Estimated by a model fitted to DFT

formula & functional & remark & work of separation [J/m²] \\
\hline
tetragonal Hf$_3$Ge$_2$ (110) with a tetragonal NbAs (001) overlayer & ML-predicted r2SCAN+rVV10 & - & 4.21 \\
P21/m Nb2Se3(10-1) on Pm-3m CuAu3(110) & ML-predicted r2SCAN+rVV10 & - & 1.11 \\
L12 ScRh$_3$ (111) with a B2 HoRh (110) overlayer & ML-predicted r2SCAN+rVV10 & - & 3.47 \\
orthorhombic AlGaN$_2$ (010) [wurtzite (10-10)] with a cubic BaSe (100) overlayer & ML-predicted r2SCAN+rVV10 & - & 0.74 \\
cubic PbS (111) with an orthorhombic IrSi (011) overlayer & ML-predicted r2SCAN+rVV10 & this method failed a lab check: work of separation & 0.76 \\
cubic ScPdSb (100) with a cubic ZrC (100) overlayer & ML-predicted r2SCAN+rVV10 & this method failed a lab check: work of separation & 1.4 \\
tetragonal Ta$_2$Ni (110) with a tetragonal Sn (100) overlayer & ML-predicted r2SCAN+rVV10 & - & 3.35 \\
orthorhombic BaZnF$_4$ (110) with a hexagonal WC (10-11) overlayer & ML-predicted r2SCAN+rVV10 & this method failed a lab check: work of separation & 1.78 \\
Rh (001) coating on CaMoO$_4$ (112) & ML-predicted r2SCAN+rVV10 & this method failed a lab check: a work of adhesion's change between two substrates & 1.08 \\
orthorhombic Cu$_2$GeTe$_3$ (121) with a rhombohedral PdCoO$_2$ (0001) overlayer & ML-predicted r2SCAN+rVV10 & - & 2.95 \\
L21 Co$_2$FeAl (100) with a cubic YPd$_3$ (100) overlayer & ML-predicted r2SCAN+rVV10 & - & 4.58 \\
tetragonal Nb$_3$B$_2$ (111) with a hcp Os (10-10) overlayer & ML-predicted r2SCAN+rVV10 & - & 6.23 \\
B$_{27}$-TiB (001) with a bcc Li (110) overlayer & ML-predicted r2SCAN+rVV10 & - & 2.57 \\
cubic TiRu (100) with a cubic Pd$_{16}$S$_7$ (110) overlayer & ML-predicted r2SCAN+rVV10 & - & 4.62 \\
orthorhombic Pd$_3$S (110) with a cubic Cu$_3$Au (100) overlayer & ML-predicted r2SCAN+rVV10 & - & 3.01 \\
La (001) coating on WSi$_2$ (101) & ML-predicted r2SCAN+rVV10 & this method has passed no lab check, and failed one on pairs that react & 2.98 \\